Machine-learning estimates for known or invented materials:

ML-DFT-r2SCAN run on La₄CoSnBi (space group #63) finished: width of the hyperbolic region = 0.000 eV
ML-DFT-r2SCAN run on ZnIn (space group #63) finished: width of the hyperbolic region = 0.000 eV
ML-DFT-r2SCAN run on GdAuGe (space group P63mc) finished: width of the hyperbolic region = 0.000 eV
ML-DFT-r2SCAN run on Sc₃Mg₂Au₄ (space group #164) finished: width of the hyperbolic region = 0.000 eV
ML-DFT-r2SCAN run on La2Ag3InZn4 (space group P-4m2) finished: width of the hyperbolic region = 0.000 eV
ML-DFT-r2SCAN run on Y₆Sb₂SeAs₃ (space group #12) finished: width of the hyperbolic region = 0.000 eV
ML-DFT-r2SCAN run on Ta4PtC3 (space group P63/mmc) finished: width of the hyperbolic region = 0.000 eV
ML-DFT-r2SCAN run on Pt₂CdAg (space group #123) finished: width of the hyperbolic region = 0.000 eV
ML-DFT-r2SCAN run on LaOsB₂ (space group #62) finished: width of the hyperbolic region = 0.000 eV
ML-DFT-r2SCAN run on SrPdGe₂ (space group #63) finished: width of the hyperbolic region = 0.000 eV
ML-DFT-r2SCAN run on Co₅Al (space group #65) finished: width of the hyperbolic region = 0.000 eV
ML-DFT-r2SCAN run on Ca2MnZn3GaSn4 (space group Pnma) finished: width of the hyperbolic region = 0.000 eV
ML-r2SCAN+rVV10 run on Ca3Al2Bi4Au12 (space group P21/m) finished: width of the hyperbolic region = 0.000 eV
ML-DFT-r2SCAN run on Ni2Pd2Au (space group I4/mmm) finished: width of the hyperbolic region = 0.000 eV
ML-DFT-r2SCAN run on Ta₂Ag₃Ti (space group #8) finished: width of the hyperbolic region = 0.000 eV
ML-DFT-r2SCAN run on Cu5AuFe2 (space group Pbam) finished: width of the hyperbolic region = 0.000 eV
ML-DFT-r2SCAN run on Y₅CuSn₄ (space group #123) finished: width of the hyperbolic region = 0.000 eV
ML-DFT-r2SCAN run on Mn₄ZnInFe₄Mo₂ (space group #174) finished: width of the hyperbolic region = 0.000 eV
ML-r2SCAN+rVV10 run on Y₁₃Pu₂Sb₇Se₆ (space group #115) finished: width of the hyperbolic region = 0.000 eV
ML-DFT-r2SCAN run on Be2AlPt3Rh6 (space group P3m1) finished: width of the hyperbolic region = 0.000 eV
ML-DFT-r2SCAN run on Ca₂Ir₃Rh (space group #166) finished: width of the hyperbolic region = 0.000 eV
ML-DFT-r2SCAN run on Mn₂Co₅B₂Cd (space group #127) finished: width of the hyperbolic region = 0.000 eV
ML-DFT-r2SCAN run on BaTi₃Fe₄₄Ge₃ (space group #65) finished: width of the hyperbolic region = 0.000 eV
ML-DFT-r2SCAN run on Ca3Mg7Zn4 (space group C2/m) finished: width of the hyperbolic region = 0.000 eV
ML-DFT-r2SCAN run on Ta₁₂Sn₃P (space group #47) finished: width of the hyperbolic region = 0.000 eV
ML-DFT-r2SCAN run on TiFe₄Zn₂Bi (space group #123) finished: width of the hyperbolic region = 0.000 eV
ML-DFT-r2SCAN run on PrZrNi6Pt4 (space group C2) finished: width of the hyperbolic region = 0.000 eV
ML-DFT-r2SCAN run on VCuAu₄ (space group #123) finished: width of the hyperbolic region = 0.000 eV
ML-DFT-r2SCAN run on Ca₃PdZn (space group #12) finished: width of the hyperbolic region = 0.000 eV
ML-DFT-r2SCAN run on Si₁₂Ni₃AuO₄ (space group #39) finished: width of the hyperbolic region = 0.132 eV
ML-DFT-r2SCAN run on ReSi₃ (space group #136) finished: width of the hyperbolic region = 0.000 eV
ML-DFT-r2SCAN run on TaNb4CrGe12 (space group P3) finished: width of the hyperbolic region = 0.000 eV